At the ML-r2SCAN level, amorphous SiO2/HfO2 with an oxide layer of 50% Eu and 50% U (remark: a learned potential made the glass; this method failed a lab check; the HfO2 is largely crystalline) shows a Vth change of -0.238 V.

At the ML-r2SCAN level, amorphous SiO2/HfO2 with an oxide layer of Mo, at 3.6×10¹⁴ cations/cm² (remark: a learned potential made the glass; this method failed a lab check; the HfO2 is largely crystalline) shows a Vth change of -0.245 V.